{"compound": "ordered Ti0.5Zr0.5C", "space_group": "Fd-3m, No. 227", "system": "neutral missing C atom (V_C), C-rich", "method": "ML-r2SCAN", "formation enthalpy [eV]": 0.79}
{"compound": "CaSi4C2", "space_group": "Pm-3m", "system": "neutral C vacancy, C-rich", "method": "ML-r2SCAN", "formation enthalpy [eV]": 1.79}
{"compound": "Pt2CuSn4", "space_group": "R-3m, No. 166", "system": "neutral missing Sn atom (V_Sn), Sn-rich", "method": "ML-r2SCAN+rVV10", "formation enthalpy [eV]": 1.38}
{"compound": "CuCd3Se4", "space_group": "P-43m, No. 215", "system": "neutral missing Se atom (V_Se), Se-rich", "method": "ML-r2SCAN", "formation enthalpy [eV]": 1.34}
{"compound": "Sc2AuSi2", "space_group": "C2/m", "system": "neutral Sc vacancy, Sc-rich", "method": "ML-r2SCAN+rVV10", "formation enthalpy [eV]": 3.26}
{"compound": "CsKTiSeS2", "space_group": "C2/m, No. 12", "system": "neutral missing Se atom (V_Se), Se-rich", "method": "ML-r2SCAN+rVV10", "formation enthalpy [eV]": 3.56}
{"compound": "Rb3Ga3Sb2", "space_group": "R-3m", "system": "neutral Rb vacancy, Rb-rich", "method": "ML-r2SCAN", "formation enthalpy [eV]": 1.43}
{"compound": "CoPt3", "space_group": "Pbcn", "system": "neutral Pt vacancy, Pt-rich", "method": "ML-r2SCAN", "formation enthalpy [eV]": 1.23}
{"compound": "TiCo4C4", "space_group": "Cmm2, No. 35", "system": "neutral missing Co atom (V_Co), Co-rich", "method": "ML-r2SCAN", "formation enthalpy [eV]": 1.43}
{"compound": "ScNb4N4", "space_group": "I4/m, No. 87", "system": "neutral missing N atom (V_N), N-rich", "method": "ML-r2SCAN", "formation enthalpy [eV]": 3.19}
{"compound": "Ge4As2Te7", "space_group": "R3m", "system": "neutral Ge vacancy, Ge-rich", "method": "ML-r2SCAN+rVV10", "formation enthalpy [eV]": -0.19}
{"compound": "Ca3Y2N4", "space_group": "C2/c, No. 15", "system": "neutral missing N atom (V_N), N-rich", "method": "ML-r2SCAN", "formation enthalpy [eV]": 3.25}
{"compound": "NaScS2", "space_group": "R-3m", "system": "neutral S vacancy, S-rich", "method": "ML-r2SCAN", "formation enthalpy [eV]": 4.73}
{"compound": "ordered ZnTe0.75S0.25", "space_group": "P-43m, No. 215", "system": "neutral missing Zn atom (V_Zn), Zn-rich", "method": "ML-r2SCAN+rVV10", "formation enthalpy [eV]": 2.60}
{"compound": "MgAu3", "space_group": "Cmcm, No. 63", "system": "neutral missing Mg atom (V_Mg), Mg-rich", "method": "ML-r2SCAN", "formation enthalpy [eV]": 2.12}
{"compound": "Cu2MnO3", "space_group": "Pmmn", "system": "neutral O vacancy, O-rich", "method": "ML-r2SCAN", "formation enthalpy [eV]": 2.79}
{"compound": "GaPaF6", "space_group": "Fm-3m", "system": "neutral F vacancy, F-rich", "method": "ML-r2SCAN+rVV10", "formation enthalpy [eV]": 5.74}
{"compound": "Na2SnS3", "space_group": "C2/m, No. 12", "system": "neutral missing S atom (V_S), S-rich", "method": "ML-r2SCAN+rVV10", "formation enthalpy [eV]": 2.35}
{"compound": "Na2Sr2Ag15", "space_group": "R-3m, No. 166", "system": "neutral missing Sr atom (V_Sr), Sr-rich", "method": "ML-r2SCAN", "formation enthalpy [eV]": 2.54}
{"compound": "Sc2AlC", "space_group": "P63/mmc", "system": "neutral Al vacancy, Al-rich", "method": "ML-r2SCAN", "formation enthalpy [eV]": 1.33}
{"compound": "SiTi2C3", "space_group": "P-3m1, No. 164", "system": "neutral missing C atom (V_C), C-rich", "method": "ML-r2SCAN", "formation enthalpy [eV]": -0.23}
{"compound": "YZr", "space_group": "Cmcm, No. 63", "system": "neutral missing Zr atom (V_Zr), Zr-rich", "method": "ML-r2SCAN", "formation enthalpy [eV]": 1.99}
{"compound": "Ni5SnO4(FeO3)2", "space_group": "Pnma", "system": "neutral O vacancy, O-rich", "method": "ML-r2SCAN+U", "formation enthalpy [eV]": 3.76}
{"compound": "NaSn5", "space_group": "P-42_1m, No. 113", "system": "neutral missing Na atom (V_Na), Na-rich", "method": "ML-r2SCAN", "formation enthalpy [eV]": 1.15}